Predictions of a model fitted to DFT for possibly hypothetical materials (not simulated directly):

With ML-r²SCAN+U on a learned potential's paths, we obtain for copper vacancy diffusion in Cu₂TiO₄ [P1̄] (ion charge: 2, path: the easiest) a migration barrier of 0.89 eV.
Calculations on Al migration by the interstitial mechanism in Fe4Al13 [C2/m] (path: the easiest) with ML-r²SCAN on a learned potential's paths yield a migration barrier of 0.56 eV.
With ML-r²SCAN+U on a learned potential's paths, we obtain for zinc vacancy diffusion in zinc orthoborate [Pnnm] (ion charge: 2, path: the easiest) a migration barrier of 0.69 eV.
Calculations on O migration by the vacancy mechanism in TiO2 [Pca21] (charge: -2, path: the easiest) with ML-r²SCAN on a learned potential's paths yield a migration barrier of 0.88 eV.
Calculations on tellurium diffusing interstitially in CsTe₃Se [P1̄] (ion charge: 1, path: the easiest) with ML-r²SCAN on a learned potential's paths yield a migration barrier of 0.27 eV.
Calculations on aluminum diffusing interstitially in CdAl [P6₃/mmc] (path: the easiest) with ML-r²SCAN on a learned potential's paths yield a migration barrier of 0.25 eV.
Calculations on tellurium diffusing interstitially in ordered Na₄.₅Li₁.₅TeO₂ [P6₃] (ion charge: 1, path: the easiest) with ML-r²SCAN on a learned potential's paths yield a migration barrier of 0.51 eV.
With ML-HSE06 on a learned potential's paths, we obtain for aluminum vacancy diffusion in ordered Ga₀.₅Al₀.₅Sb [I4̄2d] (ion charge: 3, path: the easiest) a migration barrier of 1.78 eV.